# Estimates from a network trained on simulations for materials that may not exist

Calculations on CuInSe2(101) with a K3P(0001) overlayer with ML-r2SCAN+rVV10 (remark: this method failed a lab check) yield a work of interfacial separation of 0.9 J m-2. Calculations on monoclinic NaFe21O32 (1 1 -1) (#5) (from the bulk band edges) with ML-r2SCAN+U yield a VBM depth below vacuum of 6.0 eV. Calculations on orthorhombic Cr3Ir5 (1 1 1) (#38) with ML-r2SCAN+rVV10 yield a specific surface energy of 3.1 J m-2. Calculations on amorphous W71Se15Mg14 oxide with ML-r2SCAN+rVV10 (remark: a learned potential made the glass) yield a density of 5.3 g/cc. Calculations on cubic AgCo2Se4 (#227) with ML-DFT-r2SCAN yield a bulk modulus B_0 of 95 GPa. Calculations on rhombohedral TmHf4N5 (10-11) (#166) with ML-DFT-r2SCAN yield a WF of 3.2 eV. With an ML model of a learned potential, we obtain for amorphous Ge8Te92 a density of 5.7 g/cc. Calculations on the Bi self-interstitial in orthorhombic KSrBi (#62) with ML-DFT-HSE06 (remark: further charges may be stable) yield a trap level E_t − E_v (+1/0) of 0.6 eV. Calculations on tetragonal Nd5Mg4Mn5Te9 (#87) with ML-DFT-r2SCAN yield an intrinsic resistivity at 300 K of 141 uOhm cm. With ML-r2SCAN+rVV10, we obtain for LiCdSBr (Pmma) a m_h of 1.3 m_e. With ML-HSE06 + SOC, we obtain for the In0.3125Al0.5Ga0.1875As/In0.1875Ga0.8125As0.9375Sb0.0625 heterojunction on GaAs(001) (remark: this method failed a lab check) a VBM of In0.3125Al0.5Ga0.1875As relative to In0.1875Ga0.8125As0.9375Sb0.0625 of -0.4 eV. With an ML model of the study of adsorption in HSE06 (starting from r2SCAN's structures), we obtain for the (111) surface of TiAlCu3Ge3 (Cmmm) an adsorption energy E_ads of O at the HSE06 level of -0.8 eV. Calculations on Ni3Sn4 on SiGe(001) with ML-DFT-r2SCAN yield an interfacial energy σ of 0.8 J m-2. Calculations on Th2Zr6Ta3Fe19 (P-6m2) with ML-revTPSS yield a formation energy of -0.2 eV per atom. With ML-r2SCAN+rVV10 with HSE06 band edges, we obtain for F-43m AlP(110) on Pa-3 SrN2O6(110) a VBM of AlP relative to SrN2O6 of 4.1 eV. Calculations on tetragonal Be2Ge5N8 (0 0 1) (#111) with ML-DFT-r2SCAN yield a specific surface energy of 2.2 J m-2. Calculations on trigonal Mg2In7 (#162) with ML-DFT-r2SCAN yield a Drude plasma energy ħΩ_p of 8.0 eV. Calculations on Sc7Co8Hg8BiO32 (Pnma) with ML-r2SCAN+U yield a formation energy of -1.8 eV per atom. With ML-r2SCAN with HSE06 band edges, we obtain for the RhBi2/Ge(111) interface (remark: this method failed a lab check) an n-SBH of 0.6 eV. Calculations on the interface between Ga(010) and orthorhombic perovskite-structured NaTaO3(120) with ML-r2SCAN+rVV10 (remark: this method failed a lab check) yield a work of separation (WoS) of 0.7 J m-2. Calculations on orthorhombic W6Mn5Ru (#71) with ML-DFT-r2SCAN yield a predicted energy band gap of 0.0 eV. With ML-HSE06 + SOC, we obtain for Zn0.6875Cd0.3125Se/In0.375Al0.625As on ZnSe0.0625Te0.9375(001) (remark: this method failed a lab check) a CBM of In0.375Al0.625As relative to Zn0.6875Cd0.3125Se of 0.3 eV. With ML-DFT-HSE06, we obtain for triclinic CaNiP2O7 (#2) an electronic part of the relative permittivity (ε_el) of 2.9. Calculations on rhombohedral Gd13Sc3O24 (#148) with ML-DFT-HSE06 yield a predicted energy band gap of 5.4 eV. Calculations on amorphous Hf0.79Zr0.21O0.545N0.97 with ML-r2SCAN with HSE06's shift (remark: a learned potential made the glass; this method failed a lab check) yield a predicted Tauc optical gap of 2.9 eV. Calculations on amorphous As14Te59Ga18S9 with ML-r2SCAN+rVV10 (remark: a learned potential made the glass) yield a density of 5.2 g/cc. With ML-DFT-r2SCAN, we obtain for monoclinic MoPd2Ir6 (#12) a predicted energy band gap of 0.0 eV. Calculations on interstitial Sr in Sr4TiN4 (P-1) (in the growth that favours it most) with ML-r2SCAN with HSE06 band edges (remark: further charges may be stable) yield a defect formation energy with E_F halfway between the VBM and CBM of 2.2 eV. Calculations on orthorhombic Cs3Tl3Bi2O6 (#46) with ML-DFT-r2SCAN yield a G of 9 GPa. With ML-HSE06 + SOC, we obtain for the InGaP (75% In)/ZnCdS (31.25% Zn) heterojunction on GaAs(001) (remark: this method failed a lab check) a CBM of Zn0.3125Cd0.6875S relative to In0.75Ga0.25P of -0.3 eV. With ML-DFT-r2SCAN, we obtain for monoclinic Ag2HgZn2 (#11) a formation energy of 0.0 eV per atom. With an ML model of a learned potential, we obtain for amorphous Si8Sb5Se87 a density of 4.0 g/cc.